Estimates, from a fitted model

# ML-estimated band gap [eV]; ML-estimated thermal conductivity [W/(m K)]; ML-estimated formation enthalpy [eV per atom]; ML-estimated melting temperature [K]; ML-estimated bulk modulus [GPa]
Sm2BaO4: 4.72 1.91 -3.56 2338 110
BiCoB5O10: 3.26 3.60 -2.32 1281 145
Li3Ta0.1P0.9S4: 3.28 2.35 -1.11 1032 30.6
Ce2Ni12C4O17: 1.79 4.63 -1.49 1608 157
Rb2CrCu2S4: 1.38 1.12 -0.92 1240 30.5
Lu0.8Tm0.2VO4: 3.68 6.3 -3.14 2000 143
Rb3Tb2DyS6: 3.60 1.96 -2.12 1820 46.3
NAl0.97Ga0.03O14: 3.72 1.87 -0.40 359 14.7
CdN4: 4.12 2.60 0.56 583 37.7
Sn3SeS2Cl6: 2.43 0.88 -0.87 542 18.7
IrP3O9: 3.44 5.4 -2.00 1016 31.4
KLiO: 4.05 3.04 -1.64 1079 40.6
Sr2TaGdO6 (space group P21/c): 4.64 2.42 -3.46 2599 143
SrReH9: 3.73 2.23 -0.22 671 26.5
MgNb4O11 (space group No. 182): 3.61 2.56 -2.92 1769 172
HoAl2I0.4Br0.6O4: 5.31 3.16 -3.28 1962 105
Na2P2Se7 (space group No. 15): 2.11 1.12 -0.50 676 17.5
YNdO3: 5.39 2.53 -3.84 2451 149
Ba3Au2(SeBr4)2: 2.17 0.369 -1.44 825 21.7
Tl2Ge3(SbS5)2: 2.15 0.80 -0.40 825 21.2
Ca8Tm12Al10O41: 6.39 3.20 -3.68 2133 172
Li3SrMnN2.88Ge0.12: 1.19 3.48 -0.71 1344 75
Ga4GeTe7: 1.09 1.21 -0.43 962 29.2
CsLiMo0.92Ba0.08O4 (space group No. 216): 4.11 1.37 -2.28 1090 25.5